## Sn3Be on amorphous ZrO2
ML-DFT-r2SCAN results
remark: a learned potential made the glass
work of adhesion W_ad for rigid separation: 1.34 J/m2